{"formula": "CaBi2Nb2O9", "sg": "Cmc21", "xc": "ML-r2SCAN meta-GGA", "effective hole mass [m0]": 5}
{"formula": "monoclinic PbUNaCsS4", "sg": "P21", "xc": "ML-HSE06 with spin-orbit coupling where it matters, averaged at 300 K, over all directions", "average hole effective mass (HSE06) [m0]": 4}
{"formula": "RaNi(SO3)2", "sg": "Pnma", "xc": "ML-r²SCAN+U", "effective hole mass [m0]": 4}
{"formula": "rhombohedral InCuGe2P4", "sg": "R-3", "xc": "ML-r²SCAN+rVV10", "effective hole mass [m0]": 0.4}
{"formula": "monoclinic RhInYb2O6", "sg": "P21/c", "xc": "ML-r2SCAN meta-GGA", "effective hole mass [m0]": 5}
{"formula": "triclinic Sn3Ca5S11", "sg": "P-1", "xc": "ML-r²SCAN+rVV10", "effective hole mass [m0]": 2.5}
{"formula": "rhombohedral ScLu3O6", "sg": "R-3", "xc": "ML-r2SCAN meta-GGA", "effective hole mass [m0]": 4}
{"formula": "RaZn2(PO4)2", "sg": "P21/c", "xc": "ML-r2SCAN meta-GGA", "effective hole mass [m0]": 14}
{"formula": "Na2PbO2", "sg": "P-1", "xc": "ML-r²SCAN+rVV10", "effective hole mass [m0]": 2.7}
{"formula": "monoclinic Mn4Ba8O13", "sg": "C2", "xc": "ML-r²SCAN+U", "effective hole mass [m0]": 16}
{"formula": "Tl3IBr2", "sg": "Immm", "xc": "ML-r²SCAN+rVV10", "effective hole mass [m0]": 0.4}
{"formula": "rhombohedral Pd3MgHf3CaO14", "sg": "R-3", "xc": "ML-r²SCAN+rVV10", "effective hole mass [m0]": 4}